Estimates from a network trained on simulations (not first-principles results)

ML-DD-RSH-CAM run on silicon phosphide (space group Cmc21, #36), calcium incorporated on the phosphorus sublattice (remark: further charges may be stable) finished: (0/1−) acceptor level above the valence band = 0.8 eV
ML-r²SCAN run on Sr5Sc2SO11 (space group Imma, #74) finished: direction-averaged coefficient of linear thermal expansion (CLTE) at room temperature = 11 ppm/K
ML-r²SCAN run on amorphous silicon titanium oxide (Si0.78Ti0.22O2) (remark: a learned potential made the glass) finished: ΔEf = -2.9 eV/atom
ML-r2SCAN+rVV10 run on LaNb7O12 (space group P21/c), (100) surface, from the bulk band edges finished: IP = 4.1 eV
ML-r²SCAN run on Ba2NiAlN3 (space group C2/m, #12), (001) facet finished: IP = 1.6 eV
ML-r²SCAN run on Rb2BeSe2 (space group Ibam) finished: electronic contribution to the dielectric constant from r2SCAN = 3.8
ML-r²SCAN run on Ti–Co metallic glass (52 at.% Ti and 48 at.% Co) (remark: a learned potential made the glass; the modulus is about 15% above a fully relaxed glass's) finished: Young's modulus = 122 GPa
ML-HSE06 with spin–orbit coupling run on Ga0.75In0.25P/Al0.6875In0.3125As on AlAs(110) (remark: this method failed a lab check) finished: Ev(In0.25Ga0.75P) - Ev(In0.3125Al0.6875As) = -0.2 eV
an ML model of the study of a defect (r2SCAN, against HSE06's band edges, with one trapped carrier's self-interaction removed) run on Bi2MoO6 (space group Aea2, #41), sodium interstitial defect (remark: further charges may be stable) finished: mid-gap defect formation energy in the most favourable chemical-potential limit = 0.8 eV
ML-r2SCAN with HSE06 band edges run on InF3 (space group R-3c), Zn on In's site (remark: further charges may be stable) finished: (0/1−) acceptor level above the valence band = 3.0 eV
ML-r2SCAN+rVV10 run on Ge8H10K4O13 (space group C2, #5) finished: hole mass = 12 mₑ
ML-r2SCAN+U run on Sr6Mn5O15 (space group R32, #155), (11-20) facet, from the bulk band edges finished: IP = 3.5 eV
ML-HSE06 with spin–orbit coupling run on In0.4375Al0.5625As0.375P0.625/In0.1875Al0.8125As on GaAs(001) (remark: this method failed a lab check) finished: Ec(In0.1875Al0.8125As) - Ec(In0.4375Al0.5625As0.375P0.625) = 0.0 eV
ML-r2SCAN+rVV10 run on La2Mn12Hg3SbS25 (space group C2/m, #12) finished: formation energy from the elements = -1.0 eV/atom
ML-r2SCAN+rVV10 with HSE06 band edges run on CdS (110) (F-43m) on CuGaSe2 (110) (I-42d) finished: Ev(CdS) - Ev(CuGaSe2) = -1.2 eV
ML-r2SCAN+rVV10 with HSE06 band edges run on LaB6 (111) (Pm-3m)/AgYTe2 (101) (P-421m) stack (remark: this method failed a lab check) finished: n-type Schottky barrier height = 0.6 eV
ML-r²SCAN run on K4Ba4YZnNi2Pt2 (space group P4mm, #99) finished: G = 7 GPa
ML-r²SCAN run on a-Si-Ti-O-N (cation ratio Si:Ti = 53:47, N/(N+O) = 0.14) (remark: a learned potential made the glass) finished: ΔEf = -2.6 eV/atom
ML-r2SCAN+rVV10 run on Ag2H6BrN2Cl (space group Cmcm) finished: electron band mass = 0.4 mₑ
ML-r²SCAN run on C15 YbCo2 finished: compression modulus = 103 GPa
ML-r2SCAN+rVV10 run on R-3m RbHoS2(0001) on Pm-3m ScPt3(111), fit 3 (remark: this method failed a lab check) finished: ideal work of separation = 0.5 J m⁻²
ML-r²SCAN run on CdPdTeO6 (space group P-31c, #163), temp. 300 K finished: kL (no isotope scattering) = 11 W/m·K
ML-r2SCAN+rVV10 run on Ag2ZnSiTe2S2 (space group P1, #1), temperature: 300 finished: lattice contribution to the thermal conductivity at room temperature (directional average, single isotope per element, r2SCAN + BTE) = 0.7 W/m·K
ML-r²SCAN run on zirconium dioxide (space group P21/c, #14), (010) facet finished: surface energy = 1.5 J m⁻²